# Machine-learning estimates for known or invented materials

crystal, symmetry, case, theory, remark, result
Y₃Zn₃Sn₂, Cmcm, -, ML-r2SCAN, -, formation energy per atom -0.6 eV atom⁻¹
amorphous Sb₃₀Se₇₀, -, -, ML-r2SCAN with HSE06's shift, a learned potential made the glass; this method failed a lab check, predicted Tauc gap 1.2 eV
LaYTe2O8F2, C2/m, -, ML-HSE06, -, high-frequency relative permittivity 3.1
Ca₃MgRu₂O₉, P6₃/mmc, -, ML-r2SCAN, without LO-TO splitting, highest-frequency Γ mode without LO–TO splitting 817 cm-1
Na₂Ga₂GeS₆, Fdd2, "neutral Ge vacancy (V_Ge), Ge-rich", ML-r2SCAN, -, formation energy 2.9 eV
Os(0001) on top of TiSi-terminated Mn5Si3-structured Ti₅Si₃(101̄1), -, -, ML-r2SCAN+rVV10, this method failed a lab check, reversible work per unit area to separate the interface into two free surfaces 4.6 J/m2
SrLi2SnTe4, Amm2, (001) surface, an ML model of the study of adsorption in HSE06+D4 (starting from r2SCAN's structures), -, E_ads of CO (HSE06+D4) -0.4 eV
Re in contact with InGaAs₂(110), -, -, ML-r2SCAN, -, interface energy 1.4 J/m2
Cd₄In₆Sb₁₂Te, I4̄3m, -, ML-r2SCAN, without LO-TO splitting, highest-frequency Γ mode without LO–TO splitting 181 cm-1
Re in contact with Cd₂SeTe(001), -, -, ML-r2SCAN, -, interface energy 1.5 J/m2
Ba4GeSiO8, Pmc21, Ho on Ba's site, "an ML model of the study of a defect (r2SCAN+rVV10, against HSE06's band edges, with one trapped carrier's self-interaction removed)", further charges may be stable, defect formation energy at mid-gap under the most favorable growth conditions 0.3 eV
CsYS₂, R3̄m, temp. 300 K, ML-r2SCAN+rVV10, -, isotopically pure κ_ph 4 W m⁻¹ K⁻¹
amorphous Si89Sc11 oxide, -, -, an ML model of a learned potential, -, dens. 2.3 g/cm^3
orthorhombic Sb₂S₃(100) with a tetragonal NbP(001) overlayer, -, -, ML-r2SCAN+rVV10, this method failed a lab check, work per unit area to separate the interface into two free surfaces 2.8 J/m2
PbMgO₃, R3c, -, ML-HSE06, -, formation energy per atom -1.6 eV atom⁻¹
TiO(SeO₄), C2/c, "(010) slab, from the bulk band edges", ML-HSE06, -, ionisation energy 9.5 eV
Li3MoO4, P2/c, -, ML-r2SCAN, -, conduction-band effective mass 4 m0
tetragonal ZnSb₂O₆(100) with an orthorhombic Cr₃C(001) overlayer, -, -, ML-r2SCAN+rVV10, this method failed a lab check, work per unit area to separate the interface into two free surfaces 4.4 J/m2
Zr₂PdSi₂, C2/m, -, ML-r2SCAN, -, room-temperature resistivity 55 micro-ohm cm
TaMn2Cu9O14, I4122, -, ML-r2SCAN+U and PBEsol+U, -, high-frequency relative permittivity 10
TaW₂, I4/mmm, -, ML-r2SCAN, -, plasma energy ħω_p 6.7 eV
Au, Fm-3m, dilute Ti solute, ML-r2SCAN, -, enthalpy of dissolution of the solute from its elemental form -1.2 eV
tetragonal XeF₂(110)/monoclinic Cu₂SiS₃(010) interface, -, -, ML-r2SCAN+rVV10 with HSE06 band edges, -, valence band offset ΔE_v (positive if lower in Cu₂SiS₃) -1.6 eV
orthorhombic Sb₂S₃(100) with an orthorhombic Sr₃As₄(010) overlayer, -, -, ML-r2SCAN+rVV10, this method failed a lab check, work per unit area to separate the interface into two free surfaces 0.6 J/m2